| formula | space group | method | vibrational free energy (100 K) [meV/atom] |
|---|---|---|---|
| Be3 Cd4 O12 Se1 Si3 | P-43n, #218 | ML-DFT-r2SCAN | 83.2 |
| O4 Sb1 Sc1 | P2/c, #13 | ML-DFT-r2SCAN | 72.5 |
| spinel AgIn5S8 | - | ML-DFT-r2SCAN | 29.3 |
| SrCaLi2P2 | P-3m1 | ML-DFT-r2SCAN | 40.9 |
| In3 Nb1 O7 | R3m, #160 | ML-DFT-r2SCAN | 60.1 |
| Mn3 Na2 Se4 | Ibam, #72 | ML-r2SCAN+rVV10 | 20.1 |
| Y2ScSbO7 | Imma | ML-DFT-r2SCAN | 64.9 |
| 1:2 ordered perovskite barium magnesium tantalate | - | ML-DFT-r2SCAN | 55.5 |
| As1 Mn1 S1 Si1 | R3m, #160 | ML-DFT-r2SCAN | 38.3 |
| Li6Mg6GaAlP8 | P-42m | ML-DFT-r2SCAN | 47.9 |
| O4 Sc1 Sr1 Y1 | P2/m, #10 | ML-r2SCAN+rVV10 | 56.6 |
| As1 Hg1 Se1 Te1 | R3m, #160 | ML-r2SCAN+rVV10 | 6.6 |